These calculated values have been blurred a little, so none is exact.

The short answer is that the approximate r2SCAN (VASP, relaxed) segregation energy relative to the bulk for Se_Si in the film at the a-Ti$_{0.50}$Si$_{0.50}$/Si interface (sample 8, site 13, neighbors: 6 Ti, 1 Si) is about -1.61 eV.
For sample 2 of the junction between amorphous Zr$_{0.50}$Si$_{0.50}$ and the underlying Si with one Sb atom in an interstice of the film (site 2, coordination shell of 4 Zr and 5 Si), approximate r2SCAN (VASP, relaxed, k points: 4, spin orbit: False) gives the segregation energy relative to the bulk as about -0.4 eV.
What does approximate r2SCAN (VASP, unrelaxed) give for the segregation energy relative to the bulk of sample 6 of the junction between amorphous Ti$_{0.50}$Si$_{0.50}$ and the underlying Si with one P atom in an interstice of the film (site 3, coordination shell of 1 Ti and 4 Si)? about 2.17 eV.
With exchange and correlation described by approximate HSE06 (Ansatz, unrelaxed, k points: 2), the segregation energy relative to the bulk for sample 2 of silicon contacted by amorphous Co$_{0.50}$Si$_{0.50}$ with the Si atom at site 1 of plane 1 (adjacent to 1 Co and 3 Si) replaced by P is about -0.9 eV.
We report the approximate r2SCAN (VASP, relaxed) segregation energy relative to the bulk for sample 4 of silicon contacted by amorphous Ni$_{0.50}$Si$_{0.50}$ with the Si atom at site 1 of plane 1 (adjacent to 1 Ni and 3 Si) replaced by Sb as -1.22 eV.
Result for Sb substituting for Si in atomic plane 4 of the interface between amorphous Ti$_{0.50}$(Si,Ge)0.50 and Si$_{0.5}$Ge$_{0.5}$ (site 1, coordinated by 1 Ge and 3 Si, sample 3), approximate r2SCAN (VASP, relaxed) level, segregation energy relative to the bulk: about -0.5 eV.
Turning to the In_Ge substitutional defect with 3 Ti, 1 Ge and 2 Si nearest neighbors at site 3 in plane 1 of Si$_{0.5}$Ge$_{0.5}$/a-Ti$_{0.62}$(Si,Ge)0.38 interface sample 3, the approximate HSE06 (VASP, unrelaxed) segregation energy relative to the bulk amounts to -0.75 eV.
Checked the approximate r2SCAN (VASP, relaxed) segregation energy relative to the bulk for the Sn-doped a-Co$_{0.50}$Si$_{0.50}$/Si contact (sample 2, dopant on Si site 3 in plane 3, with 4 Si neighbors) and got about -0.13 eV.
[approximate r2SCAN (VASP, relaxed, force limit: 0.015, k points: 3)] The segregation energy relative to the bulk for sample 14 of silicon contacted by amorphous Ti$_{0.50}$Si$_{0.50}$ with the Si atom at site 2 of plane 2 (adjacent to 2 Ti and 3 Si) replaced by Se is -1.3 eV.
This section concerns P for Si in the film (site 4, with 6 Ni as neighbours) at a contact of amorphous Ni0.50Si0.50 on Si, sample 2, whose segregation energy relative to the bulk in approximate r2SCAN (VASP, relaxed) is about -0.27 eV.
Method: approximate r2SCAN (VASP, unrelaxed, k points: 3); property: segregation energy relative to the bulk; structure: the P impurity occupying Si site 1 in layer 3 of an amorphous Ti$_{0.50}$(Si,Ge)0.50 contact to Si$_{0.5}$Ge$_{0.5}$ (1 Ge and 3 Si neighbors, wide sample 10); value: about -0.61 eV.
When P for Si in plane 4 (site 1, with 4 Si as neighbours) at a contact of amorphous Co0.50Si0.50 on Si, sample 1 is treated with approximate HSE06 with spin–orbit coupling, the segregation energy relative to the bulk is about -0.94 eV.
In the approximate r2SCAN (VASP, relaxed) description of sample 1 of silicon contacted by amorphous Co$_{0.50}$Si$_{0.50}$ with the Si atom at site 4 of plane 2 (adjacent to 2 Co and 3 Si) replaced by Ga, the segregation energy relative to the bulk is about -0.72 eV.
When Sn_Si in the film at the a-Ti$_{0.50}$Si$_{0.50}$/Si interface (sample 23, site 3, neighbors: 5 Ti, 2 Si) is treated with approximate r2SCAN (VASP, relaxed), the segregation energy relative to the bulk is -0.55 eV.
The approximate r2SCAN (VASP, relaxed) result for the segregation energy relative to the bulk of S for Ge in plane 2 (site 3, with 1 Ge and 3 Si as neighbours) at a contact of amorphous Ti0.33(Si,Ge)0.67 on Si0.5Ge0.5, sample 1 is about -1.05 eV.
Approximate r2SCAN (VASP, relaxed, spin orbit: False) segregation energy relative to the bulk for sample 3 of silicon contacted by amorphous Ti$_{0.50}$Si$_{0.50}$ with the Si atom at site 1 of plane 1 (adjacent to 4 Ti and 3 Si) replaced by In: -0.9 eV.
